magnesium zirconium trioxide in P2<sub>1</sub>/c, point defect O<sub>i</sub>, optimal growth conditions for forming the defect by ML-r²SCAN with HSE06 band edges (remark: further charges may be stable) => formation energy with Fermi level in mid gap 2.25 eV
GaCr<sub>3</sub>O<sub>6</sub> in R-3, point defect V<sub>Cr</sub>, optimal growth conditions for forming the defect by ML-r²SCAN with HSE06 band edges (remark: further charges may be stable) => formation energy with Fermi level in mid gap 2.58 eV
Na<sub>5</sub>LuNpS<sub>7</sub> in P2<sub>1</sub>2<sub>1</sub>2, point defect S<sub>i</sub>, optimal growth conditions for forming the defect by ML-r²SCAN with HSE06 band edges (remark: further charges may be stable) => formation energy with Fermi level in mid gap 0.94 eV
ScPSe<sub>3</sub>S in P-1, point defect Mg<sub>i</sub>, optimal growth conditions for forming the defect by ML-r²SCAN+rVV10 with HSE06 band edges (remark: further charges may be stable) => formation energy with Fermi level in mid gap 1.65 eV
ordered Mg<sub>0.5</sub>Hg<sub>0.5</sub>BeS<sub>2</sub> in I-42m, point defect H<sub>i</sub> by an ML model of the study of a defect (r²SCAN+rVV10, against HSE06's band edges) (remark: further charges may be stable) => defect's formation energy in mid-gap, under the growth that favours it 1.58 eV
Bi<sub>2</sub>S<sub>2</sub>Se in R-3m, point defect V<sub>Bi</sub>, optimal growth conditions for forming the defect by ML-r²SCAN+rVV10 with HSE06 band edges (remark: further charges may be stable) => formation energy with Fermi level in mid gap 1.42 eV
stannic selenide in P2<sub>1</sub>/c, point defect Se<sub>Sn</sub>, optimal growth conditions for forming the defect by ML-r²SCAN+rVV10 with HSE06 band edges (remark: further charges may be stable) => formation energy with Fermi level in mid gap 1.04 eV
NiAl<sub>2</sub>S<sub>4</sub> in P-3m1, point defect Al<sub>Ni</sub>, optimal growth conditions for forming the defect by ML-r²SCAN+rVV10 with HSE06 band edges (remark: further charges may be stable) => formation energy with Fermi level in mid gap 0.31 eV
ZnAu2SiTe4 in P-4, interstitial N by an ML model of the study of a defect (r²SCAN, against HSE06's band edges) (remark: further charges may be stable) => defect's formation energy in mid-gap, under the growth that favours it 3.61 eV
ErMoO<sub>4</sub>Cl in C2/m, point defect Nb<sub>Mo</sub>, optimal growth conditions for forming the defect by ML-r²SCAN with HSE06 band edges (remark: further charges may be stable) => formation energy with Fermi level in mid gap 2.43 eV
strontium bismuth niobium oxide in Cmc2<sub>1</sub>, point defect In<sub>Bi</sub>, optimal growth conditions for forming the defect by ML-r²SCAN with HSE06 band edges (remark: further charges may be stable) => formation energy with Fermi level in mid gap 1.14 eV
SiSr<sub>2</sub>Se<sub>4</sub> in Fddd, point defect P<sub>Si</sub>, optimal growth conditions for forming the defect by ML-r²SCAN+rVV10 with HSE06 band edges (remark: further charges may be stable) => formation energy with Fermi level in mid gap 0.95 eV